# A fitted model's guesses for real and hypothetical materials

At the ML-r2SCAN meta-GGA level, Ge4Nd3BiO14 [R-3m] shows a VB1–VB2 splitting of 0.049 eV.

According to ML-r²SCAN shifted to the HSE06 gap, CsLaMo2O8 [P-3m1] has a long-wavelength limit of the optical refractive index n∞ of 1.75.